Predictions of a model fitted to DFT (not calculations):

Within ML-r²SCAN+rVV10, Cu3(SO3)2F2 (space group C2/m) is found to have a hole effective mass of 4.4 m₀. Within ML-r²SCAN+rVV10, C<sub>11</sub>H<sub>11</sub>F<sub>5</sub>O<sub>3</sub>Te (space group P-1) is found to have a hole effective mass of 7.4 m₀. Ca<sub>3</sub>Mg<sub>3</sub>AsPN<sub>2</sub> (space group Imm2) was studied in ML-r²SCAN+rVV10, where its hole effective mass equals 0.55 m₀. C<sub>14</sub>H<sub>12</sub>MgN<sub>5</sub>O<sub>8</sub> (space group Pc) was studied in ML-r²SCAN+rVV10, where its hole effective mass equals 14.2 m₀. Within ML-r2SCAN, Cs<sub>2</sub>Li<sub>2</sub>GeO<sub>4</sub> (space group Ibam) is found to have a hole effective mass of 4.6 m₀. Within ML-r2SCAN, NaGdAs<sub>3</sub>PO<sub>12</sub> (space group P2<sub>1</sub>/c) is found to have a hole effective mass of 14.3 m₀. Within ML-r²SCAN+rVV10, NaTcO<sub>2</sub>F<sub>4</sub> (space group P-42<sub>1</sub>m) is found to have a hole effective mass of 34 m₀. Within ML-r2SCAN, BaCu2ThS4 (space group C2/m) is found to have a hole effective mass of 1.25 m₀. Within ML-r2SCAN, PbFeP<sub>2</sub>O<sub>8</sub> (space group Cmmm) is found to have a hole effective mass of 2.25 m₀. Within ML-r2SCAN, PbTb2Te4 (space group Pnma) is found to have a hole effective mass of 0.64 m₀. Within ML-r²SCAN+rVV10, C<sub>5</sub>H<sub>6</sub>ClFe<sub>3</sub>O<sub>2</sub> (space group P-1) is found to have a hole effective mass of 27.3 m₀. Ba3RaMg4P4F4 (space group P1) was studied in ML-HSE06 with spin-orbit coupling where it matters, averaged at 300 K, over all directions, where its average hole effective mass (HSE06) equals 1.09 m₀. Within ML-r²SCAN+U, FrMgCoF<sub>6</sub> (space group Imma) is found to have a hole effective mass of 13.0 m₀. Within ML-r2SCAN, BaLa<sub>2</sub>IrO<sub>6</sub>(O<sub>2</sub>) (space group P2/m) is found to have a hole effective mass of 4.2 m₀. Within ML-r2SCAN, Cs4ZnRa3F12 (space group Im-3m) is found to have a hole effective mass of 3.13 m₀. Ca<sub>2</sub>Tl<sub>5</sub>VBr<sub>2</sub>O<sub>8</sub> (space group P2<sub>1</sub>/m) was studied in ML-r²SCAN+rVV10, where its hole effective mass equals 1.42 m₀. CuHf<sub>15</sub>O<sub>32</sub> (space group P1) was studied in ML-r2SCAN, where its hole effective mass equals 7.4 m₀. Within ML-r²SCAN+U, Sm2VO5 (space group Pnma) is found to have a hole effective mass of 8.1 m₀. Within ML-HSE06 with spin-orbit coupling where it matters, averaged at 300 K, over all directions, C<sub>11</sub>H<sub>17</sub>FN<sub>8</sub>O<sub>3</sub> (space group P-1) is found to have an average hole effective mass (HSE06) of 9.7 m₀. Within ML-r2SCAN, AgAuSb<sub>2</sub>Te<sub>4</sub> (space group C2/c) is found to have a hole effective mass of 0.33 m₀. Within ML-r²SCAN+rVV10, Na<sub>6</sub>HCl<sub>5</sub> (space group C2/m) is found to have a hole effective mass of 8.9 m₀. Li<sub>3</sub>Mo(PO<sub>4</sub>)<sub>2</sub> (space group C2/m) was studied in ML-r²SCAN+U, where its hole effective mass equals 7.4 m₀. Within ML-r2SCAN, Nd<sub>2</sub>In<sub>2</sub>Ga<sub>2</sub>Ag<sub>4</sub>Te<sub>7</sub>Se<sub>4</sub> (space group P1) is found to have a hole effective mass of 0.64 m₀. In3SbSe3 (space group P213) was studied in ML-r²SCAN+rVV10, where its hole effective mass equals 1.37 m₀. Within ML-r2SCAN, KCaSiB<sub>2</sub>HO<sub>6</sub> (space group P-1) is found to have a hole effective mass of 8.5 m₀. TlCaO<sub>2</sub>Cl (space group P2<sub>1</sub>/m) was studied in ML-r2SCAN, where its hole effective mass equals 3.7 m₀. Sr<sub>5</sub>SiTe<sub>6</sub>Se<sub>3</sub> (space group Immm) was studied in ML-r²SCAN+rVV10, where its hole effective mass equals 0.62 m₀. Within ML-r²SCAN+rVV10, K<sub>2</sub>RbAgSe<sub>2</sub> (space group Ibam) is found to have a hole effective mass of 1.87 m₀. Li2BeMo2Si3N8 (space group P63/mmc) was studied in ML-r²SCAN+rVV10, without spin-orbit coupling, averaged at 300 K, over all directions, where its mean hole effective mass m<sub>h</sub>* equals 0.90 m₀. Within ML-r2SCAN, K<sub>3</sub>WN<sub>3</sub> (space group Cmcm) is found to have a hole effective mass of 3.11 m₀. Within ML-r²SCAN+rVV10, Mo<sub>15</sub>H<sub>14</sub>F<sub>2</sub>Te<sub>2</sub>S (space group P2<sub>1</sub>2<sub>1</sub>2) is found to have a hole effective mass of 3.5 m₀. Tl<sub>4</sub>Ti<sub>5</sub>O<sub>2</sub>S<sub>12</sub> (space group Pm) was studied in ML-r2SCAN, where its hole effective mass equals 0.96 m₀.